Machine-learning estimates, not calculations

According to ML-estimated r2SCAN+rVV10, a cubic nickel(111)/trigonal SrGeTeO<sub>6</sub>(11-22) stack (remark: this method failed a lab check: work of separation) has a work of separation of 1.8 J m-2.
According to ML-estimated r2SCAN+rVV10, a tetragonal pentavanadium trisilicide (100)/tetragonal magnesium tantalate (100) stack (remark: this method failed a lab check: work of separation) has a work of separation of 2.16 J m-2.
According to ML-estimated r2SCAN+rVV10, a cubic cesium chloride (100)/cubic cesium fluoride (100) stack has a work of separation of 0.28 J m-2.
According to ML-estimated r2SCAN+rVV10, a triclinic CaGe<sub>2</sub>O<sub>5</sub>(100)/trigonal thulium oxysulfide (0001) stack has a work of separation of 1.03 J m-2.
At the ML-estimated r2SCAN+rVV10 level, the Fe2P-structured palladium silicide (11−21)/lanthanum(111) interface (remark: this method has passed no lab check, and failed one on pairs that react) shows a work of separation of 2.87 J m-2.
At the ML-estimated r2SCAN+rVV10 level, a rhombohedral RbTmS<sub>2</sub>(0001)/orthorhombic rubidium pentasulfide (001) stack shows a work of separation of 0.36 J m-2.
At the ML-estimated r2SCAN+rVV10 level, a cubic nickel(100)/orthorhombic titanium monoboride (210) stack shows a work of separation of 4.86 J m-2.
According to ML-estimated r2SCAN+rVV10, Fm-3m PtIn2(111) on I-42m Cu2WS4(001) (remark: this method failed a lab check: work of separation) has a work of separation of 0.44 J m-2.
According to ML-estimated r2SCAN+rVV10, the titanium disilicide (010) (C49 type)/hafnium(0001) interface (remark: this method has passed no lab check, and failed one on pairs that react) has a work of separation of 3.9 J m-2.
According to ML-estimated r2SCAN+rVV10, the Mg-terminated cubic perovskite-structured potassium magnesium fluoride (001)/cadmium(0001) interface (remark: this method failed a lab check: a work of adhesion's change between two substrates) has a work of separation of 0.3 J m-2.
According to ML-estimated r2SCAN+rVV10, P212121 GeF2(011) on F-43m CdTe(110) has a work of separation of 0.22 J m-2.
According to ML-estimated r2SCAN+rVV10, the ζ-Fe2N-structured dimolybdenum carbide (101)/calcium(111) interface (remark: this method has passed no lab check, and failed one on pairs that react) has a work of separation of 2.43 J m-2.